Estimates, from a fitted model

# ML-estimated band gap [electron-volts]; ML-estimated Debye temperature [K]; ML-estimated total thermal conductivity [W/(m K)]; ML-estimated average atomic volume [Å³/atom]
TaBaS2, 0.64 245 1.9 23
TbTl3S6, 1.48 171 0.70 25
Sn3Na16BaSbP9, 1.21 287 1.1 25
O7Si2SrZn2 (space group Pnma), 5.43 432 2.3 13.2
Ba3Sn0.31Bi2.69Se8 (space group Pnma), 0.86 181 0.46 31
MgAs2O6, 5.14 622 12 9.9
Rb3GeTe3, 1.86 135 0.61 40
CsSn0.26Ge0.74Br3, 2.28 140 0.40 37
AsSN, 2.60 274 7.4 19.3
HK2BO3, 5.69 327 1.3 13.6
Ag3TaTe3Se, 1.62 137 0.74 30
Na3.8K0.2Sc2Si4O13, 6.37 599 2.9 12.3
RuHg9I6O8, 1.95 124 0.77 24
AgBrHgO (space group Pmma), 2.27 113 0.71 22
Ga2FeS3.8Se0.2, 1.83 293 3.3 20
Ga0.1Cu5.9PS5Br, 2.20 275 0.9 17.7
Sr4La0.97Nd0.03O10In3, 3.95 364 1.5 15.4
Cu0.675Ga0.527Al0.093Ge0.365S2, 2.30 331 1.8 19.6
Cu5HoBa3Te4Se3, 1.22 197 0.60 26
Ba2.7Eu0.3Te4, 0.91 150 0.62 39
HoRbTeS, 2.85 210 1.7 32
Yb1.84La0.16Si2O7, 4.19 473 4.1 12.6
HfKPS4, 2.46 209 1.2 25
Al0.88Ga0.12As0.556Sb0.444, 1.56 330 10 25
RhAgSe2 (space group R-3m), 0.54 185 1.4 19.9
Ba1.97Mg0.03V2Se3O2 (space group P21/c), 0.60 239 1.3 21
Al0.22Fe1.78O3, 2.27 591 7.7 10.2
SbIO, 2.27 157 1.5 25
KGeBr3 (space group Pna21), 2.85 143 0.50 34
Lu0.26Ho0.74VO4, 3.69 414 6.5 13.2
La5BaNaO9, 4.86 355 1.2 16.4
Ga1.5In0.5Se3 (space group P61), 2.34 221 1.0 26